Machine-learning estimates, not calculations

ML-r²SCAN+rVV10 predicts that R-3c AlF3(0001) on P63/mmc BN(0001) has an ideal work of separation of 0.15 J m⁻².

ML-r²SCAN+rVV10 predicts that Pb(001) on TaN(001) (rock salt structure) (remark: this method has passed no lab check, and failed one on pairs that react) has an ideal work of separation of 1.02 J m⁻².

ML-r²SCAN+rVV10 predicts that a film of AgBr (100) on BaS$_{3}$ (100) has an ideal work of separation of 0.62 J m⁻².

ML-r²SCAN+rVV10 predicts that a film of FeB (001) on BaTe$_{2}$ (101) (remark: this method failed a lab check: work of separation) has an ideal work of separation of 1.46 J m⁻².